At the ML-r2SCAN level, monoclinic zinc vanadium oxide (Zn$_{3}$VO$_{4}$) (Cc, monoclinic) shows a shear modulus μ of 38 GPa. According to ML-r2SCAN, triclinic CaGa$_{2}$Ag$_{3}$Sn intermetallic (P1, triclinic) has a K$_{0}$ of 66 GPa. According to ML-r2SCAN, the (001) surface of Mn6InGa4Sn5Te16 (Pmmn) has an E$_{surf}$ of 0.2 J/m2. According to ML-r2SCAN+rVV10, 73.4SnO$_{2}$–26.6Sc$_{2}$O$_{3}$ glass (mol%) (remark: a learned potential made the glass) has a Young modulus of 132 GPa. At the ML-r2SCAN level, monoclinic Gd$_{2}$VO$_{2}$Se$_{2}$ (C2/m, monoclinic) shows a formation energy from the elements of -2.7 eV atom⁻¹. According to ML-HSE06 on a learned potential's paths, V$_{\mathrm{Co}}$ migration in orthorhombic lanthanum cobalt oxide (La$_{2}$CoO$_{4}$) (Cmce, orthorhombic) (ion charge: 2, path: the easiest) has a migration energy of 2.6 eV. According to ML-r2SCAN, rhombohedral manganese platinum oxide (MnPtO$_{3}$) (R3c, rhombohedral) (remark: without LO-TO splitting) has a highest-frequency Γ mode without LO–TO splitting of 631 1/cm. At the ML-r2SCAN level, monoclinic K$_{2}$Fe$_{3}$SbO$_{7}$ (C2/c, monoclinic) (remark: without LO-TO splitting) shows a highest-frequency Γ mode without LO–TO splitting of 732 1/cm. At the ML-r2SCAN level, cubic beryllium scandium nitride (BeSc$_{3}$N$_{4}$) (Pm$\bar{3}$m, cubic) shows a r2SCAN plasma frequency of 3.9 eV. According to ML-r2SCAN+rVV10, Pt(001) bonded to tungsten carbide-structured TaN(10$\bar{1}$0) (remark: this method failed a lab check) has an ideal work of separation of 2.8 J/m2. At the ML-r2SCAN+rVV10 level, hexagonal sodium molybdenum arsenide (NaMoAs$_{2}$) (P$\bar{6}$m2, hexagonal) shows a K$_{0}$ of 65 GPa. According to ML-r2SCAN, monoclinic barium strontium magnesium oxide (Ba$_{3}$Sr$_{3}$Mg$_{4}$O$_{10}$) (P2$_{1}$, monoclinic) has a predicted VBM–CBM gap of 3.8 eV. According to ML-PBEsol, tetragonal Y$_{3}$SiPd$_{3}$AuS (I4$_{1}$md, tetragonal) has a ρ(300 K) of 50 micro-ohm cm. At the ML-r2SCAN with HSE06 band edges level, Si(100) contacted by Ti$_{3}$Au, with interfacial Hf (remark: this method failed a lab check) shows a φ$_{Bn}$ of 0.3 eV. According to ML-r2SCAN, amorphous Al60Y24Si16 oxide (remark: a learned potential made the glass) has a static dielectric constant of 10. At the ML-r2SCAN level, cubic ScCo$_{3}$ intermetallic (Pm$\bar{3}$m, cubic) shows a K$_{0}$ of 139 GPa. At the ML-r2SCAN level, orthorhombic Cr$_{3}$Ge$_{3}$N (112) (Pmmm, orthorhombic) shows an E$_{surf}$ of 1.1 J/m2. At the ML-PBE0 level, triclinic magnesium ruthenium vanadium oxide (Mg$_{12}$RuV$_{7}$O$_{32}$) (P1, triclinic) shows a predicted VBM–CBM gap of 3.6 eV. At the ML-r2SCAN level, monoclinic LaCrOSe$_{2}$ (C2/m, monoclinic) (remark: without LO-TO splitting) shows a highest-frequency Γ mode without LO–TO splitting of 488 1/cm. According to ML-HSE06, the (22-1) surface of Sr7PdRh8Te8O48 (C2) (from the bulk band edges) has an E$_{vac}$ − E$_{VBM}$ of 6.8 eV. According to ML-r2SCAN, amorphous Si72N28 oxynitride with 66% N (remark: a learned potential made the glass) has a static dielectric constant of 9. According to ML-r2SCAN+rVV10, amorphous Hf42Zr26Nb18Sr14 oxide (remark: a learned potential made the glass) has a formation energy per atom of -3.5 eV atom⁻¹. At the ML model of a dielectric-dependent hybrid + spin-orbit coupling level, β-Ga$_{1.5}$In$_{0.5}$O$_{3}$/β-Al$_{0.25}$In$_{0.25}$Ga$_{1.5}$O$_{3}$, (010) orientation, at the in-plane lattice constant of β-In$_{0.25}$Ga$_{1.75}$O$_{3}$ (remark: this method failed a lab check) shows a CBM of β-Al$_{0.25}$In$_{0.25}$Ga$_{1.5}$O$_{3}$ relative to β-In$_{0.5}$Ga$_{1.5}$O$_{3}$ of 0.4 eV. At the ML-BEEF-vdW, on RPBE's structures level, a (101) slab of tetragonal YRu$_{2}$ intermetallic (I4/mcm, tetragonal) shows a CO adsorption energy (BEEF-vdW) of -2.6 eV. According to ML-r2SCAN, non-crystalline Fe$_{77}$Al$_{14}$Ti$_{9}$ (remark: a learned potential made the glass) has a ρ of 6.7 g/cm3. According to ML-HSE06, B on P's site in Sr2BP2F (Pnma) (remark: further charges may be stable) has a charge-state transition level (0/-) referenced to the VBM of 1.3 eV. At the ML-HSE06 level, the point defect B$_{\mathrm{i}}$ in rhombohedral Ba$_{3}$B$_{3}$Sb$_{5}$ (R$\bar{3}$c, rhombohedral) (remark: further charges may be stable) shows a charge-state transition level (+/0) referenced to the VBM of 0.6 eV. According to ML-r2SCAN, monoclinic hafnium titanium nitride (Hf$_{2}$Ti$_{4}$N$_{5}$) (C2/m, monoclinic) has a formation energy from the elements of -1.8 eV atom⁻¹. According to ML-r2SCAN+rVV10, double-layer TiNbTe$_{4}$ (remark: this method failed a lab check) has a W$_{sep}$ of 0.37 J/m2. At the ML-r2SCAN with hybrid band edges level, an a-Hf$_{0.8}$Ti$_{0.2}$O$_{1.71}$N$_{0.19}$/InSb stack (remark: a learned potential made the glass; this method failed a lab check) shows an electron tunneling barrier of 2.5 eV. According to ML-r2SCAN, cubic HfTi$_{3}$S$_{12}$N$_{16}$ (110) (Pm$\bar{3}$m, cubic) has an E$_{surf}$ of 0.3 J/m2. According to ML-r2SCAN+rVV10, P-4m2 CdZnTe2(100) [zincblende (110)] on P212121 Ag2SiO3(001) (remark: this method failed a lab check) has an ideal work of separation of 1.1 J/m2.